| compound | symmetry | method | optical absorption coefficient for vertical transitions at a wavelength of 589 nm [per μm] |
|---|---|---|---|
| SrB2Se4 | P1 | ML-r2SCAN+rVV10 shifted to the HSE06 gap | 0 |
| Cd3Ga3CuTe9F2 | P-6m2 | ML-r2SCAN shifted to the HSE06 gap + spin-orbit coupling | 17 |
| LiNb2O4(AsO4) | P21/c | ML-r2SCAN shifted to the HSE06 gap | 0 |
| UOBr2 | Cm | ML-r2SCAN+rVV10 shifted to the HSE06 gap | 0 |
| BaLaV2O6 | No. 119 | ML-r2SCAN+U shifted to the HSE06 gap | 19 |
| BaCaSi3Sn2O12 | No. 62 | ML-r2SCAN shifted to the HSE06 gap | 0 |
| SrSnSe2 | No. 166 | ML-r2SCAN+rVV10 shifted to the HSE06 gap | 1 |
| ordered Ca0.2Sr0.8Te | No. 139 | ML-r2SCAN+rVV10 shifted to the HSE06 gap | 0 |